Estimates, from a fitted model

# ML-estimated bandgap [eV]; ML-estimated melting point T_m [kelvin]; ML-estimated Hill shear modulus [GPa]
Na₁.₉Ag₀.₁ZnTe₂ 2.2, 1011, 10.6
CH₄N₁.₂OV₀.₈ 3.4, 634, 13.7
Sn₀.₇₅Ge₀.₂₅Se₂ 1.7, 908, 12.2
tetragonal CuAl₀.₈Ga₀.₂Te₂ (I4̄2d) 1.8, 1194, 24.1
GaSe₀.₈₄Te₀.₁₆ 1.9, 1192, 18.7
SrGd₂Si₂O₈ 6.6, 2001, 57
Cs₂ZnO₂ 3.8, 1000, 13.0
SrTl₂SiTe₄ 1.1, 1033, 10.8
Ca₃B₆H₂O₁₃ 6.8, 1195, 41.3
ErKZnSbAs 0.70, 1379, 22.9
Mn₃Cd₂Te₈ 0.56, 977, 15.1
LaZn₃Ge₃Sb₇ 0.29, 886, 28.9
SrGa₂P₂ 1.1, 1486, 45.4
Tl9SbS6 1.2, 707, 8.5
Cs0.8Rb0.2F 9.6, 946, 10.7
Cs₂KBiBr₆ 2.7, 912, 7.2
Cs6Mg3CuTe3O16 2.7, 1311, 27.0
In0.99Al0.01N (P63mc) 0.9, 1663, 59
KLa₂CuSe₄ 1.8, 1423, 22.1
Y₂CuSe₄ 1.0, 1548, 22.0
CdMgMnS₄ 1.9, 1217, 22.0
monoclinic NaBi₂VO₆ (P2₁/c) 2.6, 1115, 26.1
Cs₂MgTe₂ 3.3, 1037, 6.3
Ag₄GeS₄ 2.0, 936, 10.6